Values estimated by a neural network for known or invented materials (not calculations).

Calculations on amorphous Al89Mg11 oxide with ML-r2SCAN+rVV10 (remark: a learned potential made the glass) yield a modulus of elasticity of 154 GPa.
With ML-r2SCAN, we obtain for orthorhombic Sr$_2$GaScS$_5$ in #36 an electron band mass of 0.57 m₀.
Calculations on PAsO5 in Cc with ML-r2SCAN yield a static ε$_r$ of 7.7.
With ML-r2SCAN+rVV10 with HSE06 band edges, we obtain for tetragonal SrO$_2$(001) grown on rhombohedral CaSnF$_6$(11$\bar{2}$0) a VBO (SrO$_2$ − CaSnF$_6$) of 5.31 eV.
With ML-r2SCAN+rVV10, we obtain for amorphous AlLaBO$_x$N$_y$ (Al:La:B = 55:40:5, O:N = 61:39) (remark: a learned potential made the glass) a formation energy of -2.60 eV atom⁻¹.
With an ML model of a learned potential, we obtain for amorphous SiTiO$_x$N$_y$ (Si:Ti = 92:8, O:N = 95:5) a dens. of 2.26 g/cc.
With ML-r2SCAN+rVV10 with HSE06 band edges, we obtain for the Re(10$\bar{1}$0)/single-layer ZrS$_2$ junction (remark: this method failed a lab check) an n-type Schottky barrier height of 0.69 eV.
Calculations on a neutral Ag vacancy in Ag2HgSnTeS3 in Cm (Ag-rich) with ML-r2SCAN+rVV10 yield an E$_{form}$ of 0.50 eV.